Machine-learning estimates, not calculations

According to ML-predicted r2SCAN, the Ge_Ni–V_Ni complex in NiSi (orthorhombic) has a migration energy of 2.37 eV. At the ML-predicted HSE06 level, Sc on the Hf site next to Y replacing a Hf atom in HfZrO4 [Pc] (an ordered alloy) shows a binding energy (positive if they attract) (Sc_Hf(0) + Y_Hf(0) → Sc_Hf–Y_Hf(0)) of 0.9 eV. At the ML-HSE06 level, a complex of Ti substituting for Si and a Be_i interstitial in 4H-SiC (remark: shallow levels aren't counted) shows a thermodynamic charge transition level (0/-1) from the valence band of 2.84 eV. At the surrogate HSE06 level, Al at a Hf site paired with a N atom at an interstitial site in monoclinic HfO2 (remark: shallow levels aren't counted) shows a -2/-4 ionization level above the VBM of 4 eV. At the ML-HSE06 level, a nearest-neighbor pair of a missing arsenic atom and zirconium in place of one gallium atom in In0.5Ga0.5As, with In and Ga in alternate (001) planes (the real alloy is mostly random) shows a Fermi-level-dependent binding energy at the valence band's top of -0.1 eV. At the ML-HSE06 level, the Ni_i defect adjacent to substitutional Au on the Si site in silicon (remark: shallow levels aren't counted) shows a ε(0/-1) referenced to the valence band edge of 0.61 eV. According to ML-predicted HSE06, the first-neighbour pair formed by interstitial Co and the Mn-on-Zr substitution in monoclinic ZrO2 (remark: shallow levels aren't counted) has a transition level above valence band (+2/+1) of 1.56 eV. At the ML-estimated HSE06 level, the Si_Al-Ta_Al pair in wurtzite AlN [P63mc] (remark: shallow levels aren't counted) shows an energy of the +1/0 transition below the conduction band bottom of 0.83 eV. At the ML-r2SCAN level, Se(O) diffusing via V(O) carrying total charge 0 in Al2O3 (corundum) shows a diffusion barrier of 4.79 eV. According to surrogate HSE06, the Sr_Ga-H_i complex in wurtzite GaN [P63mc] has a binding energy (positive if they attract) (Sr_Ga(0) + H_i(+1) → Sr_Ga–H_i(+1)) of 1.04 eV. At the surrogate r2SCAN level, the W interstitial [+2] in C [Fd-3m] (diamond-cubic) shows a hopping barrier for long-range diffusion of 3.76 eV. According to estimated HSE06, a complex of Sc replacing a Ti atom and a vacant O site in rutile TiO2 (remark: shallow levels aren't counted) has a transition level for +2/+1 relative to the VBM of 0.31 eV. According to surrogate HSE06, Ca in place of one La atom paired with a V_La vacancy in hexagonal La2O3 has a pair binding energy (Ca_La(-1) + v_La(0) → Ca_La–v_La(-1)) of 0.37 eV. At the ML-predicted HSE06 level, one La atom in place of a host Ga atom directly beside Fe substituting for Ga in 3C-GaP (remark: shallow levels aren't counted) shows a E(0/-1) − E_VBM of 0.89 eV. According to estimated HSE06, P in place of one Si atom paired with a Be atom at an interstitial site in beta-Si3N4 has a binding energy associated with P_Si(0) + Be_i(0) → P_Si–Be_i(0) of 2.85 eV. At the ML-HSE06 level, C on In's site next to interstitial Na in bixbyite In2O3 shows a binding energy (positive if they attract) (Fermi level at the conduction band's bottom) of 0.54 eV. According to estimated r2SCAN, O-site C with an adjacent O vacancy in charge state +2 in Y3Al5O12 [Ia-3d] (garnet) has a migration barrier of 1.81 eV. According to ML-predicted HSE06, one C atom in place of a host Sr atom directly beside Y substituting for Ti in tetragonal SrTiO3 (remark: shallow levels aren't counted) has a +2/+1 level relative to the VBM of 0.45 eV. At the surrogate HSE06 level, K substituting for B next to a Cr atom at an interstitial site in bulk hexagonal BN (remark: shallow levels aren't counted) shows a transition level above valence band (0/-1) of 3.1 eV. At the ML-predicted HSE06 level, a nearest-neighbor pair of a Be interstitial and S in place of one As atom in zinc-blende GaAs (remark: shallow levels aren't counted) shows a transition level above valence band (+3/+1) of 0.4 eV. At the ML-predicted HSE06 level, Ni on Si's site next to O on N's site in orthorhombic Si2N2O (remark: shallow levels aren't counted) shows a transition level above valence band (-1/-2) of 5.41 eV. According to estimated HSE06, Mn_int, q = +1 in zinc-blende ZnTe has a migration barrier of 0.34 eV. According to ML-predicted hybrid DFT (HSE06), a defect pair of a substitutional C impurity at the O site and an interstitial vanadium atom in wurtzite ZnO has a binding energy (positive if they attract) (C_O(0) + vanadium_i(+2) → C_O–vanadium_i(+2)) of 2.04 eV. At the ML-predicted HSE06 level, interstitial Co next to interstitial H in cubic InP [F-43m] shows a neutral-state association energy of 1.03 eV.